Surrogate-model predictions

Formula	Theory	Remark	Result
tetragonal HgI2(001) deposited on orthorhombic Cu2ZnSiS4(010)	ML-estimated r²SCAN+rVV10	-	ideal work of separation (W_sep) 0.25 J m-2
hexagonal Os(10-11) deposited on tetragonal Hf5Te4(100)	ML-estimated r²SCAN+rVV10	-	ideal work of separation (W_sep) 2.81 J m-2
Fm-3m Ag(110) on Pa-3 PtP2(110)	ML-estimated r²SCAN+rVV10	this method failed a lab check: work of separation	ideal work of separation (W_sep) 2.17 J m-2
Sr(111) on BaSO4(100) (baryte structure)	ML-estimated r²SCAN+rVV10	this method failed a lab check: a work of adhesion's change between two substrates	separation work 0.98 J m-2